Surrogate-model predictions

GaN (P63mc), O migration by the interstitial mechanism, wurtzite, charge -2 by ML-HSE06 hybrid DFT -> migration barrier 1.73 eV
4H-SiC, complex formed by nickel in an interstitial position and a silicon vacancy by surrogate HSE06 hybrid DFT (remark: shallow levels aren't counted) -> (-2/-3) CTL above the VBM 3.09 eV